Output of a DFT surrogate for materials that may not exist:

Crystal, Space group, Theory, Resistivity at 300 K [μΩ cm]
ThSn6Ir, P6/mmm, ML-r2SCAN meta-GGA, 49
LaNi5, P42/mnm, ML-r2SCAN meta-GGA, 23.9
Al13SeO10, Pmc2_1, ML-r2SCAN meta-GGA, 27.5
Ta3TiC2N2, P222_1, ML-DFT (PBEsol), 27.9